## La11Dy5O24 [C2]
ML-DFT-r2SCAN results
hole effective mass mp*: 5.6 m₀

## RbInCdCl6 [P312]
ML-r²SCAN+rVV10 results
hole effective mass mp*: 10.6 m₀

## LiAuSiSe4 [I-4]
ML-HSE06 with spin-orbit coupling where it matters, averaged at 300 K, over all directions results
direction-averaged hole mass from HSE06: 1.39 m₀

## ordered MgZn0.5Cd0.5BeSeS2 [Cm], carriers: holes
ML-HSE06 with spin-orbit coupling where it matters, averaged at 300 K, over all directions results
direction-averaged hole mass from HSE06: 0.82 m₀

## RbSiSe2S [P-1]
ML-r²SCAN+rVV10 results
hole effective mass mp*: 1.65 m₀

## AlGe2VO8 [Cmmm]
ML-DFT-r2SCAN results
hole effective mass mp*: 1.63 m₀

## Ca6Sn2NCl [Fm-3m]
ML-r²SCAN+rVV10 results
hole effective mass mp*: 0.159 m₀

## In3SbSe6 [P2_1/m]
ML-r²SCAN+rVV10 results
hole effective mass mp*: 1.15 m₀

## Rb3NaZn2F8 [P-3m1]
ML-DFT-r2SCAN results
hole effective mass mp*: 13.3 m₀

## RbInAl2Cl8 [R-3]
ML-r²SCAN+rVV10 results
hole effective mass mp*: 6.4 m₀

## C18H22I2Sc2O7 [C2]
ML-r²SCAN+rVV10 results
hole effective mass mp*: 7.8 m₀

## CaSmP2S6 [P2_1/c]
ML-DFT-r2SCAN results
hole effective mass mp*: 2.35 m₀

## Li2Ba6NF11 [P-3m1]
ML-DFT-r2SCAN results
hole effective mass mp*: 7.6 m₀

## ordered Cd0.25Zn0.75Br2 [R-3m]
ML-r²SCAN+rVV10 results
hole effective mass mp*: 1.87 m₀

## Li2TlScCl6 [R-3]
ML-r²SCAN+rVV10 results
hole effective mass mp*: 1.37 m₀

## GeSb2Te2Se2 [P63mc]
ML-r²SCAN+rVV10 results
hole effective mass mp*: 0.229 m₀

## TmSc3O6 [Ia-3]
ML-DFT-r2SCAN results
hole effective mass mp*: 3.06 m₀

## C17H16ClLuGa3O2 [P2_1]
ML-r²SCAN+rVV10 results
hole effective mass mp*: 9.6 m₀

## BaMo2O4 [Pnma]
ML-r²SCAN+U results
hole effective mass mp*: 6.0 m₀

## CsMnP2O7 [P2_1/c]
ML-r²SCAN+U results
hole effective mass mp*: 6.1 m₀

## K2LiInI4 [P2/m]
ML-r²SCAN+rVV10 results
hole effective mass mp*: 1.51 m₀

## Zn3(BO3)2 [Pnnm]
ML-r²SCAN+rVV10 results
hole effective mass mp*: 1.86 m₀

## PbCu2(TeO3)2Br2 [P21]
ML-DFT-r2SCAN results
hole effective mass mp*: 7.0 m₀

## NaPbF5 [C2/c]
ML-DFT-r2SCAN results
hole effective mass mp*: 8.1 m₀